Estimates from a network trained on simulations for real and hypothetical materials (not simulated directly)

ML-r2SCAN meta-GGA gives HgMg2Te3 in Cmc2_1, no. 36 (remark: without LO-TO splitting) a highest phonon wavenumber at q = 0 (without LO–TO splitting) of 256 1/cm.
ML-r2SCAN meta-GGA predicts that FrInP2 in P212121 has a r2SCAN-BTE orientationally averaged lattice thermal conductivity at 300 K in the isotopically pure limit of 1.12 W/m·K.
ML-r2SCAN meta-GGA gives W2Sr3Se4 in C2/m, no. 12 an intraband plasma frequency of 1.46 eV.
ML-r2SCAN meta-GGA gives the (010) surface of Ca4IrIn in P-1 a work function of 2.89 eV.